Machine-learning estimates, not calculations

| crystal | symmetry | system | theory | remark | result |
|---|---|---|---|---|---|
| SiGe | - | C_i in charge state -1, ordered zinc-blende | ML-predicted r2SCAN | - | hopping barrier for long-range diffusion 0.72 eV |
| InGaZnO4 | P2/m | Na-on-In substitution and the Li-on-Zn substitution side by side, an ordered alloy | estimated HSE06 | - | complex binding energy, Li_Zn(-1) + Na_In(-1) → Li_Zn–Na_In(-2) -0.04 eV |
| B3 AlAs | - | nearest-neighbor pair of a missing As atom and S substituting for As | ML-predicted HSE06 | shallow levels aren't counted | transition level for 0/-1 relative to the VBM 2.08 eV |
| Hf0.5Zr0.5O2 in hafnia's polar orthorhombic form, with Hf and Zr in alternate (001) planes | - | Al substituting for Zr next to substitutional In on the Zr sublattice | ML-estimated HSE06 | shallow levels aren't counted | thermodynamic 0/-2 level above the valence band 1.46 eV |
| cubic ZnTe | - | Cl_Te-F_Te pair | estimated HSE06 | - | complex binding energy, Cl_Te(-1) + F_Te(-1) → Cl_Te–F_Te(-2) 0.19 eV |
| rock-salt MgO | - | Ga_Mg-Sr_Mg complex | ML-HSE06 | - | fixed-charge binding energy for Ga_Mg(+1) + Sr_Mg(0) → Ga_Mg–Sr_Mg(+1) 0.11 eV |
| hexagonal La2O3 | - | Zr on La's site next to interstitial N | estimated HSE06 | shallow levels aren't counted | thermodynamic charge transition level (+2/0) from the valence band 2.44 eV |
| monoclinic HfO2 | P21/c | Fe in place of one Hf atom next to a V_O vacancy | estimated HSE06 | shallow levels aren't counted | ε(+3/+2) above the valence band maximum 0.12 eV |
| c-In2O3 | - | interstitial H as a nearest neighbour of Si on the O sublattice | surrogate HSE06 | - | equilibrium binding energy at the conduction band's bottom 0.94 eV |
| ZB GaAs | - | nearest-neighbor pair of titanium replacing a gallium atom and sodium at a gallium site | ML-estimated HSE06 | shallow levels aren't counted | location of ε(-1/-2) above the valence band edge 1.31 eV |
| beta-Si3N4 | - | Mn substituting for Si and the V_N defect side by side | ML-predicted HSE06 | shallow levels aren't counted | (-2/-3) level measured from the valence band maximum 4.73 eV |
| wurtzite GaN | - | one Mo atom in place of a host Ga atom with the Al_Ga substitutional defect as its nearest neighbour | ML-HSE06 | shallow levels aren't counted | thermodynamic charge transition level (+2/+1) from the valence band 1.52 eV |
| SrTiO3 | - | P on O moving with a neighbouring V_O in charge state -1, tetragonal | ML-estimated HSE06 | - | migration barrier 2.51 eV |
| beta-gallium sesquioxide | - | vanadium at an interstitial site neighboring substitutional molybdenum on the gallium site | surrogate HSE | shallow levels aren't counted | transition level ε(4+/3+) measured from the VBM 1.58 eV |
| h-BN | P63/mmc | Si substituting for B paired with an extra, interstitial Cu atom | ML-predicted HSE06 | - | binding energy when E_F lies at mid-gap 0.22 eV |
| zircon, ZrSiO4 | - | first-neighbour pair formed by a single Co interstitial and a single Ca atom replacing Si | ML-estimated HSE06 | shallow levels aren't counted | +3/+2 level relative to the VBM 0.36 eV |
| α-quartz SiO2 | - | interstitial Na next to interstitial Na | surrogate HSE06 | - | binding energy, neutral complex from neutral partners 3.46 eV |
| sapphire (Al2O3) | - | iron in place of one aluminum atom paired with manganese replacing an aluminum atom | ML-predicted HSE06 | - | binding energy (positive if they attract) (Fe_Al(0) + Mn_Al(+1) → Fe_Al–Mn_Al(+1)) 0.27 eV |
| 4H-SiC | P63mc | Zn on the C site beside Al on the Si site | estimated HSE06 | - | binding energy (positive if they attract) (Al_Si(0) + Zn_C(+1) → Al_Si–Zn_C(+1)) 1.55 eV |
| monoclinic ZrO2 | - | single F interstitial as a nearest neighbour of Li substituting for Zr | ML-estimated HSE06 | shallow levels aren't counted | ε(-2/-4) referenced to the valence band edge 2.44 eV |
| wurtzite AlN | P63mc | Fe on Al's site next to Na on Al's site | surrogate HSE06 | - | Fermi-level-dependent binding energy at mid-gap 0.26 eV |
| In0.5Ga0.5As, with In and Ga in alternate (001) planes (the real alloy is mostly random) | - | nearest-neighbor pair of tin in place of one gallium atom and a Fe_In substitution | ML-estimated HSE06 | - | defect-pair binding energy for Fe_In(0) + Sn_Ga(+1) → Fe_In–Sn_Ga(+1) 0.05 eV |
| sinoite (Si2N2O) | - | Li on Si's site next to Mo on Si's site | ML-estimated HSE06 | - | binding energy of the neutral pair 3.52 eV |
| Ge-I | - | Cl interstitial and one P atom in place of a host Ge atom side by side | ML-HSE06 | shallow levels aren't counted | position of the +1/0 level above the VBM 0.38 eV |
| CdTe | F-43m | Au migration by the interstitial mechanism, zinc-blende, charge +1 | estimated r2SCAN | - | activation energy for migration 0.47 eV |
| ZnSe | - | Zr_Zn-V_Zn pair in the -2 charge state, zinc-blende | estimated HSE06 | - | activation energy for migration 1.72 eV |
| wurtzite ZnO | - | carbon replacing an oxygen atom paired with gallium in place of one zinc atom | ML-predicted HSE06 | shallow levels aren't counted | transition level above valence band (+1/0) 1.21 eV |
| α-quartz GeO2 | P3121 | vacancy of O next to interstitial Cl | ML-HSE06 | - | binding energy for E_F pinned at the host's own trapped hole's level -1.97 eV |
| bulk 2H-WSe2 | - | complex of hafnium in place of one tungsten atom and substitutional tantalum on the tungsten sublattice | ML-estimated HSE06 | shallow levels aren't counted | charge transition level (-1/-2) below the conduction band minimum 0.83 eV |
| Cu2O | Pn-3m | Ge at a Cu site paired with an O vacancy | estimated HSE06 | - | association energy for Ge_Cu(-1) + v_O(0) → Ge_Cu–v_O(-1) 0.55 eV |
| rhombohedral LiTaO3 | - | As interstitial carrying total charge +3 | ML-estimated HSE06 | - | migration energy 1.83 eV |
| diamond cubic Si | - | nearest-neighbour configuration of Ge on the Si sublattice and one Mn atom in an interstitial position | ML-predicted HSE06 | - | binding energy (positive if they attract) (Fermi level at the valence band's top) -0.01 eV |